{"compound": "TlPaCl₅", "space_group": "C2/c", "method": "ML-r2SCAN+rVV10", "predicted smallest direct gap [eV]": 1.14}
{"compound": "BaSr₂(O₂)₃", "space_group": "C2/m", "method": "ML-DFT (r2SCAN)", "predicted smallest direct gap [eV]": 3.16}
{"compound": "KRb₄Ca₄AsBr₁₆", "space_group": "Immm", "method": "ML-hybrid DFT (HSE06)", "predicted smallest direct gap [eV]": 3.99}
{"compound": "AmMnSbO₆", "space_group": "P312", "method": "ML-DFT (r2SCAN)", "predicted smallest direct gap [eV]": 0.47}
{"compound": "Al₄B₃ClO₁₂", "space_group": "Immm", "method": "ML-r2SCAN+rVV10", "predicted smallest direct gap [eV]": 2.90}
{"compound": "HgNbO₃", "space_group": "P1̄", "method": "ML-HSEsol", "predicted smallest direct gap [eV]": 3.18}
{"compound": "Ca₂MgCoO₆", "space_group": "P1̄", "method": "ML-hybrid DFT (HSE06)", "predicted smallest direct gap [eV]": 1.52}
{"compound": "HfMoO₄", "space_group": "I4₁/amd", "method": "ML-r2SCAN+U", "predicted smallest direct gap [eV]": 2.93}
{"compound": "CoPd₂ZrO₆", "space_group": "Cmc2₁", "method": "ML-DFT (r2SCAN)", "predicted smallest direct gap [eV]": 0.40}
{"compound": "Ni₃(AsO₄)₂", "space_group": "Cmce", "method": "ML-r2SCAN+U", "predicted smallest direct gap [eV]": 3.14}
{"compound": "Hg2Pt3O8", "space_group": "C2/m", "method": "ML-hybrid DFT (HSE06)", "predicted smallest direct gap [eV]": 2.29}
{"compound": "La₅O₂NTe₄", "space_group": "C2/m", "method": "ML-GW (G0W0 from r2SCAN)", "predicted smallest direct gap [eV]": 2.14}
{"compound": "GeCl₃", "space_group": "P23", "method": "ML-r2SCAN+U+rVV10", "predicted smallest direct gap [eV]": 4.18}
{"compound": "CsV₄S₈", "space_group": "C2", "method": "ML-DFT (r2SCAN)", "predicted smallest direct gap [eV]": 0.52}
{"compound": "BiNiIrO₆", "space_group": "P4₂nm", "method": "ML-r2SCAN+U", "predicted smallest direct gap [eV]": 0.35}
{"compound": "Sr7Te2As2IBr3", "space_group": "P2/m", "method": "ML-hybrid DFT (HSE06)", "predicted smallest direct gap [eV]": 2.26}
{"compound": "Ag₂ZnSnSeTe₃", "space_group": "Pc", "method": "ML-DFT (r2SCAN)", "predicted smallest direct gap [eV]": 0.29}
{"compound": "C6H12F4N2O2Sn", "space_group": "P-1", "method": "ML-r2SCAN+rVV10", "predicted smallest direct gap [eV]": 5.20}
{"compound": "Li₂LuIO₆", "space_group": "R3̄", "method": "ML-DFT (r2SCAN)", "predicted smallest direct gap [eV]": 3.52}
{"compound": "CaSnO₃", "space_group": "C2/c", "method": "ML-hybrid DFT (HSE06)", "predicted smallest direct gap [eV]": 4.21}
{"compound": "Sm(SO₃)F", "space_group": "P2₁/c", "method": "ML-hybrid DFT (HSE06)", "remark": "4f levels left out", "predicted smallest direct gap [eV]": 6.20}
{"compound": "Ag₂TcI₆", "space_group": "R3̄", "method": "ML-hybrid DFT (HSE06)", "predicted smallest direct gap [eV]": 1.44}
{"compound": "NaLiAl₃SbTe₄", "space_group": "Pm", "method": "ML-hybrid DFT (HSE06)", "predicted smallest direct gap [eV]": 2.04}
{"compound": "Li₂TlGaO₄", "space_group": "I4̄", "method": "ML-hybrid DFT (HSE06)", "predicted smallest direct gap [eV]": 2.85}